amorphous Ge19Ga25Se21Te35 was studied in ML-HSE06 hybrid DFT (remark: a learned potential made the glass), where its predicted electronic band gap ignoring tail states equals 1.76 eV.
The (0001) facet of rhombohedral Mn2SbCl [No. 166] was studied in ML-r2SCAN meta-GGA, where its valence band maximum below the vacuum level equals 4.68 eV.
the Cu2Sb/AlN(0001) interface was studied in ML-r2SCAN meta-GGA, where its γ_int equals 1.88 J m⁻².
monoclinic ZnCuAgF6 [No. 15] was studied in ML-r2SCAN+U (remark: without LO-TO splitting), where its highest-frequency Γ mode without LO–TO splitting equals 483 1/cm.
monoclinic Zn3VGe6I18Cl5 [No. 4] was studied in ML-r2SCAN+rVV10, where its bulk modulus K equals 11.8 GPa.
The (211) facet of cubic MoCuV2 [No. 225] was studied in ML-r2SCAN meta-GGA, where its E_vac − EF equals 4.08 eV.
Within ML-r2SCAN meta-GGA, cubic ZnCu2Zr3 [No. 227] is found to have a ρ(300 K) of 242 μΩ-cm.
orthorhombic Al5Fe13 [No. 20] was studied in ML-r2SCAN meta-GGA, where its shear modulus G equals 59 GPa.
MoSe2 monolayer supported on NiTe2 was studied in ML-r2SCAN+rVV10 with HSE06 band edges (remark: this method failed a lab check), where its Schottky barrier to the conduction band equals 0.80 eV.
rhombohedral Ta2Li16ON8 [No. 148] was studied in ML-r2SCAN meta-GGA, where its shear modulus G equals 67 GPa.
Cd solute in Ni at 600 K was studied in ML-r2SCAN meta-GGA, where its grain boundary segregation free energy equals -0.73 eV.
triclinic BeGeO3 [No. 2] (at a temperature of 300 K) was studied in ML-r2SCAN meta-GGA, where its phonon thermal conductivity of the isotopically pure crystal equals 15.8 W/m-K.
The (11-20) facet of rhombohedral MnNiO3 [No. 161] was studied in ML-r2SCAN+U, where its valence band maximum below the vacuum level equals 6.52 eV.
amorphous Al50Si37La13 oxynitride with 33% N was studied in an ML model of a learned potential, where its ρ_mass equals 3.49 g cm⁻³.
Within ML-r2SCAN+rVV10 with HSE06 band edges, Co(0001) on ThO2(110) (fluorite structure) is found to have a Schottky barrier to the conduction band of 2.95 eV.
Within ML-r2SCAN meta-GGA, Li3Nb3OsFe4Ge4 [R3m] (temperature: 300) is found to have a r2SCAN-BTE orientationally averaged lattice thermal conductivity at 300 K in the isotopically pure limit of 16.7 W/m-K.